A fitted model's guesses for possibly hypothetical materials.

* β-(In₀.₁₂₅Ga₀.₈₇₅)₂O₃/β-Al₁.₂₅In₀.₅Ga₀.₂₅O₃ (substrate: β-Al₀.₇₅In₀.₂₅GaO₃(001)): an ML model of a dielectric-dependent hybrid + SOC (remark: this method failed a lab check) ΔEc (second layer relative to the first layer) 0.59 eV
* β-Al1.25In0.25Ga0.5O3/β-Al0.5In0.25Ga1.25O3 on β-Al0.75In0.5Ga0.75O3(010): an ML model of a dielectric-dependent hybrid + SOC (remark: this method failed a lab check) ΔEc (second layer relative to the first layer) -0.48 eV
* β-Al0.25Ga1.75O3/β-Ga2O3 on β-Al0.75Ga1.25O3(001): an ML model of a dielectric-dependent hybrid + SOC (remark: this method failed a lab check) ΔEc (second layer relative to the first layer) -0.20 eV
* YScO₃/SrHf₀.₅Sn₀.₅O₃ (substrate: NdGaO₃(001)): an ML model of a dielectric-dependent hybrid + SOC (remark: this method failed a lab check) ΔEc (second layer relative to the first layer) -0.49 eV